Machine-learning estimates for possibly hypothetical materials

Within ML-r²SCAN with HSE06's shift, melt-quenched amorphous In–Si–Se–S (8 at.% In, 31 at.% Si, 41 at.% Se and 20 at.% S) (remark: a learned potential made the glass; this method failed a lab check) is found to have an estimated Tauc gap of 2.29 eV. amorphous Si69B31 oxynitride with 18% N was studied in ML-r²SCAN with HSE06's shift (remark: a learned potential made the glass; this method failed a lab check), where its estimated Tauc gap equals 5.87 eV. melt-quenched amorphous As–Sb–Se (20 at.% As, 46 at.% Sb and 34 at.% Se) was studied in ML-r²SCAN with HSE06's shift (remark: a learned potential made the glass; this method failed a lab check), where its estimated Tauc gap equals 0.60 eV. Within ML-r²SCAN with HSE06's shift, melt-quenched amorphous AlZrNbPOx (Al:Zr:Nb:P = 41:23:22:14) (remark: a learned potential made the glass; this method failed a lab check) is found to have an estimated Tauc gap of 4.55 eV. melt-quenched amorphous ZrMgLaOx (Zr:Mg:La = 50:31:19) was studied in ML-r²SCAN with HSE06's shift (remark: a learned potential made the glass; this method failed a lab check), where its estimated Tauc gap equals 5.30 eV. Within ML-r²SCAN with HSE06's shift, melt-quenched amorphous AlTaLaHfOx (Al:Ta:La:Hf = 36:29:18:17) (remark: a learned potential made the glass; this method failed a lab check) is found to have an estimated Tauc gap of 5.10 eV. Within ML-r²SCAN with HSE06's shift, amorphous Ta52Pt48 oxide (remark: a learned potential made the glass; this method failed a lab check) is found to have an estimated Tauc gap of 3.99 eV. melt-quenched amorphous SiMgHfOx (Si:Mg:Hf = 61:25:14) was studied in ML-r²SCAN with HSE06's shift (remark: a learned potential made the glass; this method failed a lab check), where its estimated Tauc gap equals 6.31 eV. melt-quenched amorphous In–As–Se (19 at.% In, 20 at.% As and 61 at.% Se) was studied in ML-r²SCAN with HSE06's shift (remark: a learned potential made the glass; this method failed a lab check), where its estimated Tauc gap equals 1.50 eV. Within ML-r²SCAN with HSE06's shift, melt-quenched amorphous Al-Si-Ba-O-N (cation ratio Al:Si:Ba = 62:33:5, N/(N+O) = 0.5) (remark: a learned potential made the glass; this method failed a lab check) is found to have an estimated Tauc gap of 4.69 eV. melt-quenched amorphous Ge–Sb–Se–S (2 at.% Ge, 5 at.% Sb, 64 at.% Se and 29 at.% S) was studied in ML-r²SCAN with HSE06's shift (remark: a learned potential made the glass; this method failed a lab check), where its estimated Tauc gap equals 1.59 eV. amorphous In37Ge10Te32Se21 was studied in ML-r²SCAN with HSE06's shift (remark: a learned potential made the glass; this method failed a lab check), where its estimated Tauc gap equals 0.73 eV. Within ML-r²SCAN with HSE06's shift, melt-quenched amorphous Ge–Si–S (33 at.% Ge, 29 at.% Si and 38 at.% S) (remark: a learned potential made the glass; this method failed a lab check) is found to have an estimated Tauc gap of 1.12 eV. melt-quenched amorphous Fe–Te–Se (47 at.% Fe, 43 at.% Te and 10 at.% Se) was studied in ML-r²SCAN with HSE06's shift (remark: a learned potential made the glass; this method failed a lab check), where its estimated Tauc gap equals 1.40 eV. Within ML-r²SCAN with HSE06's shift, melt-quenched amorphous Ge–As–Sb–Se (23 at.% Ge, 32 at.% As, 19 at.% Sb and 26 at.% Se) (remark: a learned potential made the glass; this method failed a lab check) is found to have an estimated Tauc gap of 0.60 eV. melt-quenched amorphous Ag–Ge–Si (32 at.% Ag, 35 at.% Ge and 33 at.% Si) was studied in ML-r²SCAN with HSE06's shift (remark: a learned potential made the glass; this method failed a lab check), where its estimated Tauc gap equals 0.57 eV. Within ML-r²SCAN with HSE06's shift, melt-quenched amorphous Si–Sb–Te (31 at.% Si, 6 at.% Sb and 63 at.% Te) (remark: a learned potential made the glass; this method failed a lab check) is found to have an estimated Tauc gap of 1.16 eV. Within ML-r²SCAN with HSE06's shift, melt-quenched amorphous AlBSiLaOx (Al:B:Si:La = 47:36:12:5) (remark: a learned potential made the glass; this method failed a lab check) is found to have an estimated Tauc gap of 6.75 eV. Within ML-r²SCAN with HSE06's shift, melt-quenched amorphous HfLaTaOx (Hf:La:Ta = 65:24:11) (remark: a learned potential made the glass; this method failed a lab check) is found to have an estimated Tauc gap of 5.23 eV. Within ML-r²SCAN with HSE06's shift, amorphous Ge10Sn16Te23Se51 (remark: a learned potential made the glass; this method failed a lab check) is found to have an estimated Tauc gap of 0.85 eV. Within ML-r²SCAN with HSE06's shift, amorphous Hf21Sb7Te60Se12 (remark: a learned potential made the glass; this method failed a lab check) is found to have an estimated Tauc gap of 1.05 eV. Within ML-r²SCAN with HSE06's shift, melt-quenched amorphous LaHfSiOx (La:Hf:Si = 74:18:8) (remark: a learned potential made the glass; this method failed a lab check) is found to have an estimated Tauc gap of 5.25 eV. melt-quenched amorphous AlSiBaBOx (Al:Si:Ba:B = 41:21:19:19) was studied in ML-r²SCAN with HSE06's shift (remark: a learned potential made the glass; this method failed a lab check), where its estimated Tauc gap equals 6.24 eV. amorphous Ge54W31Co10Bi5 oxide was studied in ML-r²SCAN with HSE06's shift (remark: a learned potential made the glass; this method failed a lab check), where its estimated Tauc gap equals 4.35 eV. Within ML-r²SCAN with HSE06's shift, melt-quenched amorphous ZrNbBOx (Zr:Nb:B = 57:24:19) (remark: a learned potential made the glass; this method failed a lab check) is found to have an estimated Tauc gap of 4.45 eV. melt-quenched amorphous TaBiNbOx (Ta:Bi:Nb = 66:20:14) was studied in ML-r²SCAN with HSE06's shift (remark: a learned potential made the glass; this method failed a lab check), where its estimated Tauc gap equals 4.27 eV. melt-quenched amorphous titanium tellurium oxide (Te/(Ti+Te) = 0.41) was studied in ML-r²SCAN with HSE06's shift (remark: a learned potential made the glass; this method failed a lab check), where its estimated Tauc gap equals 3.64 eV. melt-quenched amorphous Zr-La-O-N (cation ratio Zr:La = 88:12, N/(N+O) = 0.39) was studied in ML-r²SCAN with HSE06's shift (remark: a learned potential made the glass; this method failed a lab check), where its estimated Tauc gap equals 3.18 eV. Within ML-r²SCAN with HSE06's shift, melt-quenched amorphous GeTiTaOx (Ge:Ti:Ta = 48:37:15) (remark: a learned potential made the glass; this method failed a lab check) is found to have an estimated Tauc gap of 4.55 eV. Within ML-r²SCAN with HSE06's shift, melt-quenched amorphous AlTeOx (Al:Te = 66:34) (remark: a learned potential made the glass; this method failed a lab check) is found to have an estimated Tauc gap of 4.06 eV. Within ML-r²SCAN with HSE06's shift, melt-quenched amorphous TaYTiOx (Ta:Y:Ti = 75:19:6) (remark: a learned potential made the glass; this method failed a lab check) is found to have an estimated Tauc gap of 4.63 eV. melt-quenched amorphous PbMgTaGaOx (Pb:Mg:Ta:Ga = 51:23:14:12) was studied in ML-r²SCAN with HSE06's shift (remark: a learned potential made the glass; this method failed a lab check), where its estimated Tauc gap equals 3.20 eV.